Surrogate-model predictions

cubic O3Y2 in Ia-3, no. 206, H_i–Cu_i; surrogate HSE06 (remark: shallow levels aren't counted); ε(+2/0) − Ev: 3.14 eV
β-Si3N4 in P63/m, Ag on Si's site next to Ba on Si's site; ML-HSE06 (remark: shallow levels aren't counted); ε(-2/-3) − Ev: 2.77 eV